1. YTaNbBiO8 (C2/m): ML-r2SCAN vibrational free energy (298 K) 31 meV/atom
2. Cd7Nb7Si30Sr (#2): ML-r2SCAN resistivity times mean free path along best axis 35 ×10⁻¹⁶ Ω m²
3. Ag2CsF6Tl (#146): ML-r2SCAN elastic constant (C44) 9 GPa
4. NaMoO(PO4)Cl (C2/c): ML-r2SCAN+U shifted to the HSE06 gap Abbe number 17
5. AcH9Sr3 (#156), neutral Ac vacancy: ML-r2SCAN change of the net moment by a vacancy 0.06 μB
6. RuSc2Zr (#139): ML-r2SCAN reflectance (650 nm) 51 %
7. F6LiTa (#148): ML-r2SCAN electronic polarisability 6.7 Å³ per formula unit
8. Mn4Ni8GaSi3 (Pm-3m): ML-r2SCAN magnetisation 1.17 T
9. WNi6Au (P4/mmm): ML-r2SCAN elastic constant (C11) 323 GPa
10. Ba2TiIn4SnPt6 (R3m): ML-r2SCAN rms Fermi velocity 4.1 ×10⁵ m/s
11. Al2Au12Co7Mg4Ti6 (#12): ML-r2SCAN interband ε2 (1.5 eV) 30
12. As2Mg2MnRh (#72): ML-r2SCAN unscreened plasma energy of free electrons 2.1 eV
13. MgPd12Si3 (#123): ML-r2SCAN resistivity times mean free path along best axis 15 ×10⁻¹⁶ Ω m²
14. ruthenium (0001) bonded to lithium niobate (11−20): ML-r2SCAN+rVV10 spacing 1.6 Å
15. AlO4VZn (#164): ML-r2SCAN+U volume 10.0 Å³/atom
16. Cs6Sn2Ge4O9 (P21/m): ML-r2SCAN electron Frohlich coupling 5